Machine-learning estimates for materials that may not exist (not first-principles results).

Compound; Symmetry; Case; Method; Remark; Result
Al1 Rb2 Sr6; Amm2, no. 38; -; ML-DFT-r2SCAN; -; formation energy 0.02 eV per atom
Ru dissolved in Rh at 900 K; -; -; ML-DFT-r2SCAN; -; free energy of segregation to grain boundaries -0.10 eV
Cu3 S9 Sc3 Tm1 Y1; I4mm, no. 107; S-on-Y antisite defect; ML-DFT-HSE06; "further charges may be stable; 4f levels left out"; transition level above valence band (+1/0) 0.38 eV
AlHfBO5; P21/c; B on Hf's site; ML-DD-RSH-CAM; further charges may be stable; transition level above valence band (+1/0) 1.88 eV
Ca6Cd9Sb6Ru4O30; P1; F on O's site; ML-r²SCAN with HSE06 band edges; further charges may be stable; transition level above valence band (+1/0) 1.34 eV
Mo1 O5 Ra2; Cmc21, no. 36; -; ML-DFT-r2SCAN; -; static dielectric constant 14.0
Na2 Se2 Si1 Te1(010) surface; Cmc21, no. 36; -; ML-r²SCAN+rVV10; -; ionization potential 4.87 eV
As1 Ge2 Si3; R-3m, no. 166; -; ML-r²SCAN+rVV10; -; mean lattice thermal conductivity with one isotope of each element at 300 K by the Boltzmann equation in r2SCAN 41 W/(m K)
face-centered cubic Pd; -; single gold impurity atom; ML-DFT-r2SCAN; -; heat of solution from its element -0.13 eV
P63/mmc GaS (0001) on a Fm-3m Cu (100) substrate, coincidence cell 2; -; -; ML-r²SCAN+rVV10; this method failed a lab check; work of separation 0.84 J/m²
Cu3 Rb1 S2; P-4, no. 81; -; ML-DFT-HSE06; -; estimated band gap 2.03 eV
CrNiB3; Cmcm; (150) surface; ML-DFT-r2SCAN; -; work function 5.01 eV